Estimated by a model fitted to DFT

Q: What does ML-HSE06 give for the vanadium interstitial neighboring Re on the Hf site in polar orthorhombic HfO₂ in #29 (remark: shallow levels aren't counted)?
A: The transition level above valence band (+3/+2) is 2.85 eV.